ML-r²SCAN shifted to the HSE06 gap gives monoclinic Ra6Th2Sn3B4Pb4O27 (Pc) a birefringence at a wavelength of 589 nm of 0.03.

ML-r²SCAN shifted to the HSE06 gap predicts that monoclinic POF (P21) has a birefringence at a wavelength of 589 nm of 0.19.

ML-r²SCAN+U shifted to the HSE06 gap predicts that triclinic manganese tantalum oxide MnTa4O12 (P1) has a birefringence at a wavelength of 589 nm of 0.09.

ML-r²SCAN+rVV10 shifted to the HSE06 gap predicts that orthorhombic Zn9Te6S2O (C222) has a birefringence at a wavelength of 589 nm of 0.10.

ML-r²SCAN+rVV10 shifted to the HSE06 gap predicts that monoclinic gallium sesquisulfide (Cc) has a birefringence at a wavelength of 589 nm of 0.04.

ML-r²SCAN+U shifted to the HSE06 gap gives rhombohedral STeO4 (R3m) a birefringence at a wavelength of 589 nm of 0.21.

ML-r²SCAN+U shifted to the HSE06 gap gives monoclinic tantalum tungsten oxide Ta4W7O31 (Cm) a birefringence at a wavelength of 589 nm of 0.04.

ML-r²SCAN shifted to the HSE06 gap gives orthorhombic K2La2Zr2PbO9 (Cmcm) a birefringence at a wavelength of 589 nm of 0.03.

ML-r²SCAN+rVV10 shifted to the HSE06 gap predicts that orthorhombic lanthanum uranium selenide La2USe5 (Pnma) has a birefringence at a wavelength of 589 nm of 0.24.

ML-r²SCAN+rVV10 shifted to the HSE06 gap gives monoclinic potassium silver thorium telluride K2Ag2ThTe4 (C2/m) a birefringence at a wavelength of 589 nm of 0.4.

ML-r²SCAN shifted to the HSE06 gap predicts that tetragonal thallium copper palladium fluoride Tl2CuPdF6 (I4/mmm) has a birefringence at a wavelength of 589 nm of 0.11.

ML-r²SCAN+rVV10 shifted to the HSE06 gap gives triclinic C22H28CoN2O10 (P-1) a birefringence at a wavelength of 589 nm of 0.3.

ML-r²SCAN+U shifted to the HSE06 gap gives rhombohedral iron molybdenum oxide FeMoO3 (R32) a birefringence at a wavelength of 589 nm of 0.23.

ML-r²SCAN+rVV10 shifted to the HSE06 gap predicts that rhombohedral potassium cerium telluride KCeTe2 (R-3m) has a birefringence at a wavelength of 589 nm of 0.18.

ML-r²SCAN+rVV10 shifted to the HSE06 gap gives RbAgI2 (I4/mcm) a birefringence at a wavelength of 589 nm of 0.05.

ML-r²SCAN shifted to the HSE06 gap predicts that monoclinic ScGeF5 (C2/c) has a birefringence at a wavelength of 589 nm of 0.07.

ML-r²SCAN+rVV10 shifted to the HSE06 gap predicts that tetragonal potassium cadmium protactinium bromide K2CdPaBr8 (I4/m) has a birefringence at a wavelength of 589 nm of 0.023.

ML-r²SCAN+U shifted to the HSE06 gap gives Ag2CoReO6 (P21/c) a birefringence at a wavelength of 589 nm of 0.12.

ML-r²SCAN shifted to the HSE06 gap gives trigonal strontium silver sulfide SrAg2S2 (P-3m1) a birefringence at a wavelength of 589 nm of 0.05.

ML-r²SCAN+U shifted to the HSE06 gap gives rhombohedral cesium cerium lithium chloride CsCeLi2Cl6 (R3) a birefringence at a wavelength of 589 nm of 0.009.

ML-r²SCAN shifted to the HSE06 gap predicts that triclinic Ba5Na2H2C8 (P-1) has a birefringence at a wavelength of 589 nm of 0.6.

ML-r²SCAN+rVV10 shifted to the HSE06 gap gives triclinic Cs6Rb6Ga2Sb3N3 (P-1) a birefringence at a wavelength of 589 nm of 0.7.

ML-r²SCAN shifted to the HSE06 gap predicts that Ru2O(AsO4)2 (C2/m) has a birefringence at a wavelength of 589 nm of 0.9.

ML-r²SCAN shifted to the HSE06 gap predicts that monoclinic Sr2RhSbO6 (P21/c) has a birefringence at a wavelength of 589 nm of 0.06.

ML-r²SCAN shifted to the HSE06 gap predicts that monoclinic Pu2ZrSc4Tl2O18 (C2/m) has a birefringence at a wavelength of 589 nm of 0.15.

ML-r²SCAN shifted to the HSE06 gap predicts that tetragonal potassium lithium tin chloride K2LiSn2Cl7 (P-421m) has a birefringence at a wavelength of 589 nm of 0.11.

ML-r²SCAN+rVV10 shifted to the HSE06 gap predicts that triclinic C13H3BCl6F2N2S (P-1) has a birefringence at a wavelength of 589 nm of 1.2.

ML-r²SCAN+rVV10 shifted to the HSE06 gap gives triclinic Fr(O2)F2 (P-1) a birefringence at a wavelength of 589 nm of 1.0.

ML-r²SCAN+rVV10 shifted to the HSE06 gap gives monoclinic barium strontium titanium selenide BaSrTiSe4 (P21/m) a birefringence at a wavelength of 589 nm of 0.10.

ML-r²SCAN shifted to the HSE06 gap gives tetragonal Ba2Ca2OS2F2 (I4/mmm) a birefringence at a wavelength of 589 nm of 0.04.

ML-r²SCAN+rVV10 shifted to the HSE06 gap predicts that rhombohedral N12H18 (R-3c) has a birefringence at a wavelength of 589 nm of 0.23.

ML-r²SCAN shifted to the HSE06 gap predicts that monoclinic Cu3AgSn4Au4Se12 (P21) has a birefringence at a wavelength of 589 nm of 0.5.